{"formula": "P6_3/mmc Ti2AlC(0001) on top of P-3m1 CaMg2As2(0001), lattice match 2", "xc": "ML-r²SCAN+rVV10 with HSE06 band edges", "remark": "this method failed a lab check", "n-type SBH [eV]": 0.22}
{"formula": "I-42m V3S(100) on top of C2/c Y2GeO5(20-1)", "xc": "ML-r²SCAN+rVV10 with HSE06 band edges", "remark": "this method failed a lab check", "n-type SBH [eV]": 1.30}
{"formula": "Pm-3m VRh3(100) on top of Cmcm Ca3VN3(010)", "xc": "ML-r²SCAN+rVV10 with HSE06 band edges", "remark": "this method failed a lab check", "n-type SBH [eV]": 0.60}
{"formula": "Pm-3m NbIr3(110) on P63/mmc MoS2(0001)", "xc": "ML-r²SCAN+rVV10 with HSE06 band edges", "remark": "this method failed a lab check", "n-type SBH [eV]": 0.57}
{"formula": "Fm-3m TiN(100) on top of Pa-3 SrN2O6(100)", "xc": "ML-r²SCAN+rVV10 with HSE06 band edges", "remark": "this method failed a lab check", "n-type SBH [eV]": 0.73}
{"formula": "P-6m2 WC(10-10) on P63mc AlN(10-10)", "xc": "ML-r²SCAN+rVV10 with HSE06 band edges", "remark": "this method failed a lab check", "n-type SBH [eV]": 2.76}
{"formula": "Fm-3m TaC(100) on top of P-3m1 CaZn2P2(0001)", "xc": "ML-r²SCAN+rVV10 with HSE06 band edges", "remark": "this method failed a lab check", "n-type SBH [eV]": 0.78}
{"formula": "R-3 Pd20Te7(01-12) on I-42d ZnSnSb2(100)", "xc": "ML-r²SCAN+rVV10 with HSE06 band edges", "remark": "this method failed a lab check", "n-type SBH [eV]": 0.35}
{"formula": "P6/mmm YGa2(10-11) on top of Fm-3m K2Te(111)", "xc": "ML-r²SCAN+rVV10 with HSE06 band edges", "remark": "this method failed a lab check", "n-type SBH [eV]": 0.70}
{"formula": "P6_3/mmc Mg(10-10) on top of Immm Sr2PdO3(001)", "xc": "ML-r²SCAN+rVV10 with HSE06 band edges", "remark": "this method failed a lab check", "n-type SBH [eV]": 0.40}
{"formula": "Pm-3m VRh3(100) on R-3m Ba3Nb2O8(01-12)", "xc": "ML-r²SCAN+rVV10 with HSE06 band edges", "remark": "this method failed a lab check", "n-type SBH [eV]": 1.96}
{"formula": "I4/mcm CuAl2(211) on R-3m Al4C3(0001)", "xc": "ML-r²SCAN+rVV10 with HSE06 band edges", "remark": "this method failed a lab check", "n-type SBH [eV]": 0.78}
{"formula": "P6_3/mmc Hf(0001) on top of Pm-3m LaAlO3(110)", "xc": "ML-r²SCAN+rVV10 with HSE06 band edges", "remark": "this method failed a lab check", "n-type SBH [eV]": 0.40}
{"formula": "Pm-3m TbHg(100) on top of Fm-3m SnF3(100)", "xc": "ML-r²SCAN+rVV10 with HSE06 band edges", "remark": "this method failed a lab check; 4f levels left out", "n-type SBH [eV]": 0.62}
{"formula": "P6_3/mmc NiSb(10-11) on top of Cmcm CaSO4(100)", "xc": "ML-r²SCAN+rVV10 with HSE06 band edges", "remark": "this method failed a lab check", "n-type SBH [eV]": 3.57}
{"formula": "P-6m2 NbN(10-12) on top of Pm-3m BaZrO3(110)", "xc": "ML-r²SCAN+rVV10 with HSE06 band edges", "remark": "this method failed a lab check", "n-type SBH [eV]": 0.58}
{"formula": "Fm-3m Ca(110) on top of Pnma Sb2Se3(101)", "xc": "ML-r²SCAN+rVV10 with HSE06 band edges", "remark": "this method failed a lab check", "n-type SBH [eV]": 0.21}
{"formula": "Fm-3m Al(100) on top of R-3m TlSbTe2(0001)", "xc": "ML-r²SCAN+rVV10 with HSE06 band edges", "remark": "this method failed a lab check", "n-type SBH [eV]": 0.06}
{"formula": "Pm-3m CuAu3(111) on P63mc ZnO(10-10)", "xc": "ML-r²SCAN+rVV10 with HSE06 band edges", "remark": "this method failed a lab check", "n-type SBH [eV]": 0.46}
{"formula": "Im-3m K(110) on R-3m B6As(01-12)", "xc": "ML-r²SCAN+rVV10 with HSE06 band edges", "remark": "this method failed a lab check", "n-type SBH [eV]": 1.30}
{"formula": "Fm-3m NbN(100) on Pm-3m CsCl(110)", "xc": "ML-r²SCAN+rVV10 with HSE06 band edges", "remark": "this method failed a lab check", "n-type SBH [eV]": 1.67}
{"formula": "Pm-3n Nb3Te(100) on R-3m P2Te3(0001)", "xc": "ML-r²SCAN+rVV10 with HSE06 band edges", "remark": "this method failed a lab check", "n-type SBH [eV]": 0.10}
{"formula": "Pm-3m MgPd(110) on top of Fm-3m KCl(100)", "xc": "ML-r²SCAN+rVV10 with HSE06 band edges", "remark": "this method failed a lab check", "n-type SBH [eV]": 2.05}
{"formula": "R-3m Bi(0001) on top of P6_3mc InN(10-10)", "xc": "ML-r²SCAN+rVV10 with HSE06 band edges", "remark": "this method failed a lab check", "n-type SBH [eV]": -0.71}
{"formula": "Cmcm HfGe2(010) on Pnnm In4Se3(010)", "xc": "ML-r²SCAN+rVV10 with HSE06 band edges", "remark": "this method failed a lab check", "n-type SBH [eV]": 0.04}
{"formula": "C2/c Pd5B2(100) on top of R-3 CaSnO3(0001)", "xc": "ML-r²SCAN+rVV10 with HSE06 band edges", "remark": "this method failed a lab check", "n-type SBH [eV]": 1.17}
{"formula": "Fm-3m Pd(111) on top of Fm-3m NaCl(110)", "xc": "ML-r²SCAN+rVV10 with HSE06 band edges", "remark": "this method failed a lab check", "n-type SBH [eV]": 2.83}
{"formula": "Fm-3m Al(111) on top of Pm-3m BaSnO3(110)", "xc": "ML-r²SCAN+rVV10 with HSE06 band edges", "remark": "this method failed a lab check", "n-type SBH [eV]": -0.59}
{"formula": "I4/mmm MoSi2(110) on top of Pnna GeAsSe(001)", "xc": "ML-r²SCAN+rVV10 with HSE06 band edges", "remark": "this method failed a lab check", "n-type SBH [eV]": 0.85}
{"formula": "P42/mnm MoO2(001) on P42/mnm TiO2(110)", "xc": "ML-r²SCAN+rVV10 with HSE06 band edges", "remark": "this method failed a lab check", "n-type SBH [eV]": 0.55}
{"formula": "Pm-3m FeNi3(110) on Fm-3m SrTe(100)", "xc": "ML-r²SCAN+rVV10 with HSE06 band edges", "remark": "this method failed a lab check", "n-type SBH [eV]": 0.55}
{"formula": "Fm-3m TaN(100) on top of I4/mmm Sr3Ti2O7(001)", "xc": "ML-r²SCAN+rVV10 with HSE06 band edges", "remark": "this method failed a lab check", "n-type SBH [eV]": 0.01}